Estimated by a model fitted to DFT

zinc-blende GaP (F-43m), vacancy of Ga next to a vacancy of Ga by estimated HSE06 hybrid DFT (remark: shallow levels aren't counted) → ε(4-/5-) − E$_{v}$ 2.06 eV
boron nitride (BN) (F$\bar{4}$3m, No. 216), (Si$_{\mathrm{B}}$–Ni$_{\mathrm{i}}$) defect complex by estimated HSE06 hybrid DFT → complex binding energy (positive means attraction) for neutral defects 2.13 eV